However they are worded, all statements below give machine-learned estimates of the named method's results, not calculations or measurements. Some random noise has been added.

For the W/Ge(110) heterointerface hosting interstitial Cl (remark: an idealized interface), the segregation energy (negative when the best interface site is more stable than a site inside the semiconductor) expected from estimated DFT-r2SCAN is -3.22 eV.
Going by estimated DFT-r2SCAN, the interfacial segregation energy (energy at the preferred interface site, taking the semiconductor interior as zero) for P on a host lattice site placed at the Ti-on-Si(001) interface (remark: an idealized interface) should be -1.54 eV.
The value we adopt for the estimated DFT-r2SCAN segregation energy of one Li atom in an interstitial position at the boundary between Ge(111) and a film of TiAl3 (D022) (remark: an idealized interface) is about -0.8 eV.
As for Sc at an interstitial site at the plane of contact between Sr and Ge(001) (remark: an idealized interface), the bulk-to-interface segregation energy with estimated DFT-r2SCAN comes out at -2.64 eV.
The predicted solute segregation energy (energy with the dopant at its preferred interface site less that with it in the semiconductor) for interstitial Zn at the Pt2Si/Si(111) interface (remark: an idealized interface), using estimated DFT-r2SCAN, is about -1.9 eV.
Within the estimated DFT-r2SCAN approximation, the interfacial segregation energy (energy at the preferred interface site, taking the semiconductor interior as zero) for a single Pd interstitial at the junction of ScCo (relaxed from COD 1523971) and Si(110) (remark: an idealized interface) takes the value -0.74 eV.
If estimated DFT-r2SCAN is used for one O atom in an interstitial position at the plane of contact between Al2Hf2O7 and Si(001) (remark: an idealized interface; a learned potential made the glass), the resulting interfacial dopant segregation energy is -1.84 eV.
For the Mo interstitial where Ir2Si meets Ge(001) (remark: an idealized interface), estimated DFT-r2SCAN gives the segregation energy as -2.7 eV.
Question: For ErBi on Si(111) with interstitial Hf at the interface (remark: an idealized interface), what is the bulk-to-interface transfer energy (dopant energy at the best interface site minus that in the semiconductor) in estimated DFT-r2SCAN? Answer: -2.46 eV.
Density functional theory with estimated DFT-r2SCAN puts the solute segregation energy (energy with the dopant at its preferred interface site less that with it in the semiconductor) for an extra B atom between lattice sites at an interface site in the Ni3Sb/Si(001) stack (remark: an idealized interface) at -3.4 eV.
Method: estimated DFT-r2SCAN; property: segregation energy (final minus initial energy as the dopant leaves the semiconductor interior for the best interface site); structure: a substitutional In atom where YIr (relaxed from COD 1523282) meets Si(001) (remark: an idealized interface); value: about -2.1 eV.
In the case of an extra F atom between lattice sites at the Si(001) face beneath a layer of Rh2Sb (remark: an idealized interface), the segregation energy (minimum dopant energy over interface sites minus its energy within the semiconductor) from estimated DFT-r2SCAN is -1.5 eV.
